Surrogate-model predictions for materials that may not exist

With ML-r²SCAN, we obtain for Sc4N2Se3 (space group C2/m) (at 300 K) a k_L (no isotope scattering) of 5.7 W m⁻¹ K⁻¹.